{"compound": "Er3Ir2Ga", "space_group": "Pmma", "method": "ML-r²SCAN", "energy of formation [eV/atom]": -0.91}
{"compound": "a-Ta2O5-Bi2O3-In2O3 (23 mol% Bi2O3 and 20 mol% In2O3, balance Ta2O5)", "method": "ML-r2SCAN with HSE06's shift", "remark": "a learned potential made the glass; this method failed a lab check", "predicted Tauc gap [eV]": 4.24}
{"compound": "sulfur in titanium at 400 K", "method": "ML-r²SCAN", "free energy of segregation to grain boundaries [eV]": -0.52}
{"compound": "KSc4B6O2", "space_group": "P-3m1", "system": "(02-21) surface", "method": "ML-r2SCAN+rVV10", "work function [eV]": 2.76}
{"compound": "C13H14CdF2N2", "space_group": "P2/c", "method": "ML-r2SCAN+rVV10", "energy of formation [eV/atom]": -0.22}
{"compound": "Cs3PaSe8", "space_group": "I-42m", "method": "ML-r²SCAN", "electronic permittivity by r2SCAN": 4.95}
{"compound": "Nb3NiTe8", "space_group": "P-6m2", "method": "ML-r2SCAN+rVV10", "remark": "without LO-TO splitting", "top optical phonon [cm-1]": 254}
{"compound": "Rh(111)/CaTiO3(100) (orthorhombic perovskite type) stack", "method": "ML-r2SCAN+rVV10 with HSE06 band edges", "electron barrier [eV]": 0.44}
{"compound": "AgGaTeS", "space_group": "Cc", "system": "neutral Ag vacancy, Ag-rich", "method": "ML-r2SCAN+rVV10", "defect formation energy [eV]": 0.59}
{"compound": "Hf6AgGa2", "space_group": "P-62m", "method": "ML-r²SCAN", "plasma frequency [eV]": 3.70}
{"compound": "AgInTe2", "space_group": "Pna21", "system": "tin-on-indium substitution", "method": "ML-DD-RSH-CAM", "remark": "further charges may be stable", "transition level above valence band (0/-1) [eV]": 1.19}
{"compound": "GeInTe3 (201) surface", "space_group": "C2/m", "system": "from the bulk band edges", "method": "ML-HSE", "ionization energy [eV]": 5.44}